Approximate values from a learned model for materials that may not exist:

Within ML-r2SCAN+U, SrMo(PO4)2 [P-1] is found to have a m_h* of 8.0 mₑ.